A fitted model's guesses for known or invented materials (not calculations):

At the ML-HSE06 with spin–orbit coupling level, the InxGa1−xAs (x = 0.3125)/In0.4375Ga0.5625As0.5Sb0.5 heterojunction, (001) orientation, at the in-plane lattice constant of In0.25Ga0.75Sb (remark: this method failed a lab check) shows a conduction-band edge of In0.4375Ga0.5625As0.5Sb0.5 above that of In0.3125Ga0.6875As of 0.3 eV.
According to ML-r2SCAN meta-GGA, Pd3 Ti1 [P63/mmc, hexagonal] has a bulk resistivity at room temperature of 29 μΩ·cm.
At the ML-r2SCAN meta-GGA level, an isolated Rh impurity in fcc nickel shows a dissolution energy from the elemental solute of 0.2 eV.
According to ML-r2SCAN meta-GGA, glassy NbScZrON (16 at.% Nb, 11.1 at.% Sc, 10 at.% Zr, 35.2 at.% O and 27.7 at.% N) (remark: a learned potential made the glass) has an ε_s of 29.
At the ML-r²SCAN+U and HSE06 level, As2 Co1 Mg1 O7 [P1, triclinic] shows a high-frequency dielectric constant of 3.1.
According to ML-r2SCAN meta-GGA, Au2 Nb1 Pd2 [C2/m, monoclinic] has a formation energy per atom of -0.3 eV per atom.
At the ML-r²SCAN+rVV10 level, the CrB-type YSi(010)–CuZn(110) interface (remark: this method failed a lab check) shows an interfacial cleavage energy of 2.2 J m-2.
At the ML-r²SCAN+rVV10 level, Cl3 O4 P3 S2 Sr12 [I4/mmm, tetragonal] shows a hole effective mass m_p* of 0.8 m_e.